Estimated by a model fitted to DFT

cubic SrSe(100) on orthorhombic YF3(010)
functional: ML-estimated r²SCAN+rVV10
work of separation per unit area: 0.5 J/m2

Fd-3m C(110) on Fm-3m RbH(100)
functional: ML-estimated r²SCAN+rVV10
work of separation per unit area: 0.5 J/m2

rhombohedral Al4C3(0001) on rhombohedral Bi2Te3(0001)
functional: ML-estimated r²SCAN+rVV10
work of separation per unit area: 0.4 J/m2

N-terminated TaN(10−12) (tungsten carbide type)–Ce(001) interface
functional: ML-estimated r²SCAN+rVV10
remark: this method has passed no lab check, and failed one on pairs that react
interface separation energy: 3.9 J/m2